# Values estimated by a neural network

ML-HSE run on BaWO4 (space group P2/c), interstitial W (remark: further charges may be stable) finished: (0/+) donor level above the valence band = 4.05 eV
ML-HSE06 on a learned potential's paths run on Ba6V2Ru2Cl2O15 (space group C2/c), migration of the O vacancy, ion charge: -2, path: the easiest finished: barrier height for migration = 0.70 eV
ML-r²SCAN run on ThN12 (space group Fm-3m), (111) surface finished: surface energy σ = 0.27 J m-2
ML-HSE06 + SOC run on interface of Al0.25Ga0.75As0.0625Sb0.9375 with In0.625Al0.375As0.875P0.125 on InP(001) (remark: this method failed a lab check) finished: VBO (Al0.25Ga0.75As0.0625Sb0.9375 − In0.625Al0.375As0.875P0.125) = 0.95 eV
ML-r²SCAN with HSE06 band edges run on interface between C49-TiSi2 and diamond(111) (remark: this method failed a lab check) finished: Schottky barrier height for electrons = 3.93 eV
ML-DD-RSH-CAM run on Rb2CeCoO4 (space group I-4), O vacancy (remark: further charges may be stable) finished: (0/+) donor level above the valence band = 3.09 eV
ML-r²SCAN and r²SCAN+rVV10 run on CaZrS3 (space group Pnma) finished: static dielectric constant ε_0 = 37.6
ML-r²SCAN+rVV10 run on BaAg2Se2 (space group I4/mmm) finished: bulk modulus B_0 = 53 GPa
ML-r²SCAN+rVV10 run on C2/m Ti8Se3(001) on Fm-3m LaSe(100) (remark: this method failed a lab check) finished: work of separation (WoS) = 1.60 J m-2
ML-r²SCAN with HSE06 band edges run on interface between IrSn2 and InP(001) (remark: this method failed a lab check) finished: Schottky barrier height for electrons = 0.42 eV
ML-r²SCAN run on Zr3Ti3GaIn2 (space group P-62m) finished: E_form = -0.35 eV/atom
ML-r²SCAN run on Sr5Ga5Si (space group P-6m2) finished: Drude plasma frequency = 2.44 eV
ML-HSE06 + SOC run on interface of In0.0625Al0.9375N with In0.3125Al0.1875Ga0.5N on GaN(0001) (remark: this method failed a lab check) finished: CBO (In0.3125Al0.1875Ga0.5N − In0.0625Al0.9375N) = -1.56 eV
ML-r²SCAN run on Mg2Al3Zn6In10Ir (space group R3m) finished: bulk modulus B_0 = 63 GPa
ML-r²SCAN run on CsRb(NH2)2 (space group Pm) (remark: without LO-TO splitting) finished: maximum zone-center phonon frequency (no LO-TO splitting) = 3455 1/cm
ML-r²SCAN+rVV10 run on Zn3Mo2O9(001)/LiCoO2(0001) stack (remark: this method failed a lab check) finished: work of separation (WoS) = 1.19 J m-2